amorphous (SiO2)0.878(Al2O3)0.058(TiO2)0.063 was studied in ML-r²SCAN (remark: a learned potential made the glass), where its estimated band gap including tail states equals 3.61 eV.
amorphous (Ga2O3)0.374(La2O3)0.252(MgO)0.374 was studied in ML-r²SCAN (remark: a learned potential made the glass), where its estimated band gap including tail states equals 3.64 eV.
amorphous Si13Sb18S69 was studied in ML-r²SCAN+D3 (remark: a learned potential made the glass), where its estimated band gap excluding tail states equals 2.08 eV.
amorphous (GeO2)0.889(Al2O3)0.111 was studied in ML-HSE (remark: a learned potential made the glass), where its estimated band gap including tail states equals 4.73 eV.
amorphous Si77La23 oxide was studied in ML-HSE (remark: a learned potential made the glass), where its estimated band gap including tail states equals 5.83 eV.
amorphous (SiO2)0.675(Al2O3)0.252(Y2O3)0.073 was studied in ML-HSE (remark: a learned potential made the glass), where its estimated band gap including tail states equals 5.73 eV.
Within ML-HSE, amorphous Sb19Ga11Ge5Te65 (remark: a learned potential made the glass) is found to have an estimated band gap excluding tail states of 1.29 eV.
amorphous Si66Sc21Sr11Ti2 oxide was studied in ML-r²SCAN (remark: a learned potential made the glass), where its estimated band gap including tail states equals 4.06 eV.